Estimates, from a fitted model

For each compound: ML-estimated Poisson's ratio; ML-estimated formation enthalpy per atom [eV per atom]; ML-estimated Debye temperature [K]; ML-estimated mean atomic volume [Å³]
PtF2: 0.40, -1.22, 224, 13.64
Al0.24Tl0.56Co6.32W0.88 (Pm-3m): 0.31, 0.05, 369, 12.21
GdY$_{2}$NbO$_{7}$: 0.27, -3.65, 482, 13.30
Ca$_{3}$In$_{2}$Ge$_{3}$O$_{12}$: 0.29, -2.51, 509, 12.41
Zr$_{3}$Ga$_{2}$H$_{2}$N$_{3}$: 0.24, -1.08, 464, 11.96
Ru2N2Se: 0.31, -0.02, 417, 12.27
TmTa$_{4}$Pt$_{4}$: 0.33, -0.74, 256, 17.47
Ni$_{3}$Ge$_{4}$: 0.31, -0.27, 358, 14.13